Surrogate-model predictions

surrogate HSE06 predicts that a substitutional Zr impurity at the Hf site complexed with interstitial vanadium in monoclinic hafnia (space group P21/c, No. 14) (remark: shallow levels aren't counted) has a (-/0) defect level below the bottom of the conduction band of 0.84 eV.